Estimated by a model fitted to DFT

Within surrogate HSE06 hybrid DFT, Cu incorporated on the Ga sublattice paired with C incorporated on the O sublattice in monoclinic Ga₂O₃ (remark: shallow levels aren't counted) is found to have a (+/0) thermodynamic transition level below the conduction band edge of 1.06 eV.
Within ML-HSE06 hybrid DFT, In incorporated on the C sublattice paired with Bi incorporated on the Si sublattice in 4H-CSi (P6₃mc, hexagonal) (remark: shallow levels aren't counted) is found to have a (+/0) thermodynamic transition level below the conduction band edge of 2.01 eV.
Within ML-estimated HSE06 hybrid DFT, Sc incorporated on the Zr sublattice paired with Ga incorporated on the O sublattice in baddeleyite (O₂Zr) (remark: shallow levels aren't counted) is found to have a (2-/3-) thermodynamic transition level below the conduction band edge of 0.85 eV.
La on Al's site next to Si on O's site in alpha-Al2O3 (R-3c) was studied in ML-predicted HSE06 hybrid DFT (remark: shallow levels aren't counted), where its (0/-) thermodynamic transition level below the conduction band edge equals 3.48 eV.
Nb on Mg's site next to interstitial Na in MgO (Fm-3m) was studied in surrogate HSE06 hybrid DFT (remark: shallow levels aren't counted), where its (4+/3+) thermodynamic transition level below the conduction band edge equals 4.44 eV.
Sc incorporated on the Al sublattice paired with Ga incorporated on the La sublattice in rhombohedral AlLaO₃ was studied in ML-HSE06 hybrid DFT (remark: shallow levels aren't counted), where its (+/0) thermodynamic transition level below the conduction band edge equals 4.95 eV.
Within ML-predicted HSE06 hybrid DFT, Y on Ca's site next to a vacancy of Ca in CaF2 (Fm-3m) (remark: shallow levels aren't counted) is found to have a (0/-) thermodynamic transition level below the conduction band edge of 7.94 eV.
Mn incorporated on the Ga sublattice paired with Ag incorporated on the Ga sublattice in GaN was studied in ML-HSE06 hybrid DFT (remark: shallow levels aren't counted), where its (0/-) thermodynamic transition level below the conduction band edge equals 1.95 eV.